Properties predicted by machine learning for known or invented materials:

ThPtS3 (space group Pnma, No. 62), T = 300 K
functional: ML-r²SCAN
isotopically pure κ_ph: 2.91 W m⁻¹ K⁻¹

crystalline Ti3AlN4 gate electrode on a-HfO2, with 4.5 interfacial O atoms per nm²
functional: ML-r²SCAN
remark: a learned potential made the glass
W_sep (unrelaxed): 5.17 J/m^2

MgY2Se (space group R-3m, No. 166), neutral selenium-site vacancy (V_{Se}), under selenium-rich conditions
functional: ML-r²SCAN
E_f: 4.55 eV

SnS2O8 (space group C2/c, No. 15)
functional: ML-r2SCAN+rVV10
compression modulus: 26.5 GPa

LaSi3O2(11-20) surface (space group P-3m1, No. 164)
functional: ML-r²SCAN
surface energy σ: 1.11 J/m^2

AlRhNiMn (space group F-43m, No. 216)
functional: ML-r²SCAN
Drude plasma frequency: 5.51 eV

melt-quenched amorphous zirconium hafnium oxynitride (Hf/(Zr+Hf) = 0.48, N/(N+O) = 0.13)
functional: ML-r2SCAN with HSE06's shift
remark: a learned potential made the glass; this method failed a lab check
estimated optical band gap (Tauc): 3.96 eV

Cu3P2O8(010) surface (space group P2_1/c, No. 14), from the bulk band edges
functional: ML-r²SCAN
ionization energy: 7.03 eV

Sn2Ru2Sr (space group I4/mmm, No. 139)
functional: ML-r²SCAN
remark: without LO-TO splitting
ω_max(Γ): 233 1/cm

CuZr3S6 (space group R-3)
functional: ML-r²SCAN
E_form: -1.58 eV/atom

RuGa2Mn3 (space group I-4, No. 82)
functional: ML-r²SCAN
compression modulus: 114 GPa

Ti15O14N7(101) surface (space group I-42d, No. 122)
functional: an ML model of the study of adsorption in HSE06+D4 (starting from r2SCAN+rVV10's structures)
S adsorption energy (HSE06+D4): -1.60 eV

OTe (space group P4/mmm, No. 123)
functional: ML-rev-vdW-DF2
estimated E_g: 0.00 eV

Ti2AlN on ZnO(0001)
functional: ML-r2SCAN with HSE06 band edges
remark: this method failed a lab check
electron Schottky barrier: -0.58 eV

single-layer molybdenum ditelluride contacted by titanium(0001)
functional: ML-r2SCAN+rVV10
W_ad (unrelaxed): 1.61 J/m^2

Er2Be2O5 (space group P4/mmm)
functional: ML-DD-r2SCANH with spin-orbit coupling
remark: 4f levels left out
estimated E_g: 4.91 eV

single-layer bismuth oxyiodide contacted by zirconium silicon telluride
functional: ML-r2SCAN+rVV10
W_ad (unrelaxed): 0.22 J/m^2

CaYO4F (space group Pnma, No. 62)
functional: ML-r²SCAN
compression modulus: 104 GPa

melt-quenched amorphous hafnium lanthanum zirconium oxynitride (La/(Hf+La+Zr) = 0.31, Zr/(Hf+La+Zr) = 0.27, N/(N+O) = 0.11)
functional: ML-r2SCAN+rVV10
remark: a learned potential made the glass
density ρ: 7.35 g/cm³

SrLa3Pt8 (space group R3m)
functional: ML-r²SCAN
E_form: -1.12 eV/atom

TaTmSr2O6 (space group P-1, No. 2), T = 300 K
functional: ML-r²SCAN
isotopically pure κ_ph: 2.81 W m⁻¹ K⁻¹

SrMg4O5 (space group Cmc21)
functional: ML-r2SCAN+rVV10
estimated E_g: 3.58 eV

In32Te3As18P6S9(001) surface (space group P-1, No. 2)
functional: ML-r²SCAN
ionization energy: 5.43 eV

C6H8ClNO2 (space group P-1), (001) surface, from the bulk band edges
functional: ML-r2SCAN+rVV10
ionization energy: 5.90 eV